Estimated by a model fitted to DFT

1. monoclinic hafnium oxide, defect pair of Ba substituting for Hf and the Hf vacancy: ML-estimated DFT-HSE06 (remark: shallow levels aren't counted) transition level above valence band (0/-2) 1.79 eV
2. diamond cubic Si (space group Fd-3m), interstitial Cr next to interstitial Ni: ML-DFT-HSE06 (remark: shallow levels aren't counted) transition level above valence band (+1/0) 1.06 eV
3. IGZO (space group P2/m, no. 10), defect pair of Be substituting for Ga and Lu substituting for In, an ordered alloy: ML-predicted DFT-HSE06 (remark: shallow levels aren't counted) transition level above valence band (0/-1) 0.8 eV
4. baddeleyite (zirconia), defect pair of an interstitial Cr atom and an interstitial H atom: surrogate DFT-HSE06 (remark: shallow levels aren't counted) transition level above valence band (0/-1) 4.35 eV
5. 4H-silicon carbide, defect pair of Li substituting for Si and vanadium substituting for Si: ML-DFT-HSE06 (remark: shallow levels aren't counted) transition level above valence band (0/-1) 0.97 eV
6. wurtzite AlN (space group P63mc), Se on N's site next to interstitial N: surrogate DFT-HSE06 (remark: shallow levels aren't counted) transition level above valence band (+3/+2) 0.3 eV
7. 2H-tungsten diselenide (space group P63/mmc, no. 194), defect pair of Nb substituting for W and Sn substituting for W: estimated DFT-HSE06 (remark: shallow levels aren't counted) transition level above valence band (-2/-3) 1.13 eV
8. zinc-blende ZnS, defect pair of Li substituting for Zn and an interstitial F atom: estimated DFT-HSE06 (remark: shallow levels aren't counted) transition level above valence band (-1/-2) 1.26 eV